Properties predicted by machine learning for real and hypothetical materials (not calculations)

ML-r2SCAN gives Au with Pd in solid solution (700 K) a Gibbs energy of GB segregation of -0.1 eV.